| crystal | space group | system | method | formation energy [eV] |
|---|---|---|---|---|
| rhombohedral RbSr15ZnAl7Nb8O48 | R3m | V_O⁰, at the O-rich extreme | ML-DFT (r2SCAN) | 0.33 |